Estimates, from a fitted model

# ML-estimated Debye temperature [K]; ML-estimated thermal conductivity [W/(cm K)]
Tb4Hf9Cr4Ge3C12 is 420, 0.084
CrAgSe4 is 210, 0.0097
BaAsPt is 200, 0.055
Ba4LaO(LuO3)3 is 320, 0.0112
Si2Os is 490, 0.199
S4SiNi is 380, 0.0433
BCu4Ge8 is 310, 0.186
Rh(CrSb)6 is 300, 0.0445
LuNiAs2 is 260, 0.105
SmGa3 is 280, 0.283
Ir5SiB2 is 300, 0.149
SrCoSb2 is 250, 0.095
Pr(Sb3V)4 is 260, 0.0139
Gd2Mg6Zr is 280, 0.163
SmNi4As12 is 340, 0.070
Ni11N8 is 480, 0.253